# ML estimates for possibly hypothetical materials

crystal  space group  system  method  remark  result
Y3Mg2NbN6  C2/m  (31-2) surface  ML-DFT (r2SCAN)  -  specific surface energy 1.02 J/m^2
AuCa2Si3  No. 191  -  ML-DFT (r2SCAN)  -  bulk modulus 73 GPa
Mn4ThY3O12  No. 6  neutral missing oxygen atom, O-rich  ML-DFT (r2SCAN)  -  energy of formation 4.30 eV
RaBi2O7B2  No. 7  -  ML-r2SCAN+rVV10  -  predicted band gap E_g 3.29 eV
Ir3NbTi4 (104) surface  No. 139  -  ML-DFT (r2SCAN)  -  electron work function 3.79 eV
CoLa2Cs9Sb4  No. 10  at 300 K  ML-r2SCAN+rVV10  -  lattice contribution to thermal conductivity in the isotopically pure limit 0.36 W/m·K
Co2KO4  No. 15  -  ML-r2SCAN+U  -  ΔH_f -1.27 eV/atom
bilayer CaI2  -  -  ML-r2SCAN+rVV10  this method failed a lab check  work of adhesion (W_ad) 0.163 J/m^2